compound & functional & result \\
\hline
InP (110) (F-43m) with an Ag3PO4 (110) (P-43n) overlayer & ML-r2SCAN+rVV10 with HSE06 band edges & VBM of Ag3PO4 relative to InP -0.83 eV \\
P-3m1 MgI2(0001) on P-3m1 SnSe2(0001) & ML-r2SCAN+rVV10 with HSE06 band edges & VBM of MgI2 relative to SnSe2 -0.33 eV \\
FeSi (100) (P2_13) with a CuBS2 (101) (I-42d) overlayer & ML-r2SCAN+rVV10 with HSE06 band edges & VBM of CuBS2 relative to FeSi -0.22 eV \\
Na2HgO2 (001) (I4/mmm) with a CaSO4 (001) (Cmcm) overlayer & ML-r2SCAN+rVV10 with HSE06 band edges & VBM of CaSO4 relative to Na2HgO2 -2.63 eV \\